Values estimated by a neural network for known or invented materials (not simulated directly)

Within ML-r2SCAN + spin-orbit coupling, RbAgYCl5 in C2/c is found to have a valence-band spin-splitting energy of 0.00 meV.